Calculated results with some random noise added

Compound & Space group & Case & Theory & Remark & Result \\
\hline
In2O3 & Ia-3 & +5 state of Sb_i, bixbyite & approximate HSE06 & In r2SCAN a form with the displaced host atom further from the guest, or the host further rearranged, lies up to 1.4 eV below the lowest compact form & activation energy for migration (in all three dimensions) 1.14 eV \\
La2O3 & P-3m1 & migration of interstitial Ru, hexagonal, charge +2 & approximate r2SCAN & If the spin changes on the way, to 2 unpaired electrons, the barrier in r2SCAN could be as low as 2.71 eV; If the spin changes on the way, to 2 unpaired electrons, the barrier in HSE06 could be as low as 2.69 eV & migration enthalpy (within the (0 0 1) plane) 3.1 eV \\
fcc Pt & - & Cr_Pt + V_Pt complex & approximate r2SCAN & In r2SCAN the guest polarises the host, so that the supercell has 14 Bohr magnetons at the lowest form, and 8 at the saddle & long-range migration barrier (in all three dimensions) 1.18 eV \\
zinc-blende GaP & - & Na on interstitial sites, q = +1 & approximate r2SCAN & - & activation energy for migration (in all three dimensions) 1.19 eV \\
SiGe & - & mobile interstitial Ta in charge state 0, ordered zinc-blende, unpaired electrons: 1 & approximate r2SCAN & If the spin changes on the way, to 3 unpaired electrons, the barrier in r2SCAN could be as low as 2.05 eV; If the spin changes on the way, to 3 unpaired electrons, the barrier in HSE06 could be as low as 2.01 eV & long-range migration barrier (in all three dimensions) 2.21 eV \\
zinc-blende GaAs & - & K interstitial, q = +1 & approximate r2SCAN & - & migration barrier (in all three dimensions) 1.35 eV \\
Ta & Im-3m & vacancy-mediated Cu_Ta (V_Ta partner), bcc & approximate r2SCAN & - & diffusion barrier (in all three dimensions) 1.08 eV \\
GeO2 & P3121 & Sn migration by the interstitial mechanism, α-quartz, charge +4 & approximate HSE06 & r2SCAN's barrier changed by -0.35 eV from the smaller supercell to the larger, so it may not be converged in the cell's size & migration barrier (along [0 0 1]) 0.98 eV \\